Q: What does ML-r²SCAN give for trigonal KCuTe2Ir2S2(01-14) surface [P-3m1]?
A: The surface formation energy is 0.5 J m⁻².

Task: estimate the ML-r2SCAN+rVV10 result for Pnma Ru2Si(001) on F-43m BAs(110) (remark: this method failed a lab check).
Answer: work per unit area to separate the interface into two free surfaces 2.7 J m⁻²

Task: estimate the ML-r2SCAN+rVV10 result for amorphous Si0.928N0.072:H (31 at.% H, ρ = 1.817 g/cm³) (remark: a learned potential made the glass).
Answer: per-atom formation energy 0.1 eV atom⁻¹

Q: What does ML-r2SCAN and HSE06 give for Cu3VO6 [Cmc21]?
A: The low-frequency dielectric constant is 10.

Task: estimate the ML-r²SCAN result for the O_Rh + Rh_O antisite pair in tetragonal Tl2Si3Tc2RhO13 [P42/mnm] (charge: 0).
Answer: total energy change on exchanging the positions of two nearby atoms 6.0 eV

Task: estimate the ML-r²SCAN result for rhombohedral AuAg3TiO4 [R-3].
Answer: predicted bandgap energy 1.1 eV

Q: What does ML-r2SCAN+rVV10 give for YAlO3(100) [Pnma] with a BiOCl(001) [P4/nmm] overlayer (remark: this method failed a lab check)?
A: The work per unit area to separate the interface into two free surfaces is 0.5 J m⁻².

Q: What does ML-r²SCAN give for monoclinic HgAg14Zn7Ge7Te29 [C2/c] (remark: without LO-TO splitting)?
A: The highest Γ-point phonon frequency is 230 cm-1.

Task: estimate the ML-r2SCAN+rVV10 with HSE06 band edges result for SrWO4(112) [I41/a] covered by NaI(100) [Fm-3m].
Answer: band offset VBM(film) − VBM(substrate) 2.0 eV

Task: estimate the ML-r²SCAN result for the neutral V_{Sc} defect in L21 InScPt2 (Sc-rich).
Answer: defect formation energy 3.4 eV

Task: estimate the ML-r²SCAN result for triclinic silver(I) tungstate (Ag2WO4) [P-1].
Answer: incompressibility 65 GPa

Q: What does an ML model of a dielectric-dependent hybrid + spin-orbit coupling give for the β-Al0.75Ga1.25O3–β-AlIn0.5Ga0.5O3 heterointerface, strained to β-In0.5Ga1.5O3 (010) (remark: this method failed a lab check)?
A: The band offset CBM(second layer) − CBM(first layer) is -0.5 eV.

Q: What does ML-r2SCAN with HSE06 band edges give for the Ta_{La} defect in monoclinic La3SbO3 [C2/m] (in the growth that favours it most) (remark: further charges may be stable)?
A: The defect formation energy at mid-gap is 2.6 eV.

Q: What does ML-r2SCAN+rVV10 give for amorphous Ba-Te-As (37 at.% Te and 3 at.% As, balance Ba) (remark: a learned potential made the glass)?
A: The density is 5.1 g/cc.

Q: What does ML-r2SCAN+rVV10 give for orthorhombic rubidium cadmium bromide (RbCdBr3) [Pnma]?
A: The incompressibility is 24 GPa.

Q: What does ML-r2SCAN with HSE06's shift give for amorphous aluminum calcium silicon oxide (Al0.48Ca0.31Si0.21O1.45) (remark: a learned potential made the glass; this method failed a lab check)?
A: The predicted Tauc optical gap is 5.9 eV.

Task: estimate the ML-r2SCAN+rVV10 result for monoclinic ordered Ta0.25Nb0.75S2 [C2/m].
Answer: Drude plasma frequency 3.5 eV

Q: What does ML-r²SCAN give for amorphous Ge24P9Te67 (remark: a learned potential made the glass)?
A: The ε(0) is 27.

Q: What does ML-r²SCAN give for tetragonal Zn4PS2Br [I-4]?
A: The m_e* is 0.21 m0.

Task: estimate the ML model of the study of adsorption in HSE06 (starting from r2SCAN+rVV10's structures) result for tetragonal HgZr(1 0 1) surface [P4/mmm].
Answer: hybrid-DFT (HSE06) adsorption energy for *S -3.0 eV

Task: estimate the ML-HSE06 + spin-orbit coupling result for the Al0.9375Ga0.0625Sb–AlAs0.375Sb0.625 heterointerface, strained to In0.875Ga0.125As (001) (remark: this method failed a lab check).
Answer: band offset VBM(first layer) − VBM(second layer) 0.3 eV

Q: What does ML-r²SCAN give for orthorhombic CaSrSi [Cmmm]?
A: The r2SCAN-BTE orientationally averaged lattice thermal conductivity at 300 K in the isotopically pure limit is 2.6 W m⁻¹ K⁻¹.

Task: estimate the ML-r2SCAN+rVV10 result for WSe2(0001) [P63/mmc] with a Tm(10-10) [P63/mmc] overlayer (remark: this method failed a lab check).
Answer: work per unit area to separate the interface into two free surfaces 1.2 J m⁻²

Q: What does ML-r2SCAN with HSE06 band edges give for the O_{i} defect in orthorhombic Ho3O4I [Cmcm] (in the growth that favours it most) (remark: further charges may be stable)?
A: The defect formation energy at mid-gap is 1.5 eV.